Values estimated by a neural network (not simulated directly)

Mn₃Se₂S (space group #59)
functional: ML-r2SCAN+rVV10
estimated band gap: 1.55 eV

Ba3Rh4Sn4 (space group I-43m)
functional: ML-r2SCAN
estimated band gap: 0.00 eV